Q: What does ML-r²SCAN+rVV10 with HSE06 band edges give for the Se vacancy (V_{Se}) in Al2 Se2 Te1 (I4₁md, No. 109) (remark: further charges may be stable)?
A: The acceptor ionization energy (0/-) is 2.24 eV.

Task: estimate the ML-HSE06 result for Mg substituting for Ca (Mg_{Ca}) in ordered CaZr₀.₅Ti₀.₅SiO₅ (P1̄, No. 2) (remark: further charges may be stable).
Answer: acceptor ionization energy (0/-) 4.71 eV

Q: What does ML-r²SCAN with HSE06 band edges give for a P interstitial (Pᵢ) in ordered In₀.₅Al₀.₅P (R3m, No. 160) (remark: further charges may be stable)?
A: The acceptor ionization energy (0/-) is 1.17 eV.

Q: What does ML-r²SCAN+rVV10 with HSE06 band edges give for the I vacancy (V_{I}) in praseodymium oxyiodide (P4/nmm, No. 129) (remark: further charges may be stable; 4f levels left out)?
A: The acceptor ionization energy (0/-) is 4.19 eV.

Q: What does ML-HSE06 give for As substituting for O (As_{O}) in Ge3 O4 (P4₂/mbc, No. 135) (remark: further charges may be stable)?
A: The acceptor ionization energy (0/-) is 1.12 eV.

Task: estimate the ML-DD-RSH-CAM result for B substituting for C (B_{C}) in C₄H₁₃Na₅O₁₆P₂ (C2/c, No. 15) (remark: further charges may be stable).
Answer: acceptor ionization energy (0/-) 4.59 eV

Q: What does ML-r²SCAN with HSE06 band edges give for Ge substituting for Zn (Ge_{Zn}) in stannite CuZn₂GaS₄ (remark: further charges may be stable)?
A: The acceptor ionization energy (0/-) is 2.41 eV.

Task: estimate the ML-HSE06 result for the S vacancy (V_{S}) in strontium thiogallate (P2₁/c, No. 14) (remark: further charges may be stable).
Answer: acceptor ionization energy (0/-) 2.93 eV